# A fitted model's guesses for known or invented materials (not first-principles results)

With an ML model of a dielectric-dependent hybrid+SOC, we obtain for the β-(Al0.625Ga0.375)2O3/β-(Al0.375Ga0.625)2O3 interface, strained to β-Al0.25Ga1.75O3 (−201) (remark: this method failed a lab check) a valence band offset of β-Al1.25Ga0.75O3 with respect to β-Al0.75Ga1.25O3 of -0.16 eV.